According to ML-r2SCAN meta-GGA, triclinic C7H7AsBr2O4 (P-1) has a r2SCAN gap without SOC of 3.29 eV. According to ML-r2SCAN meta-GGA, monoclinic YCo2Sn2 (P2_1/m) has a reflectivity (450 nm) of 43.8 %.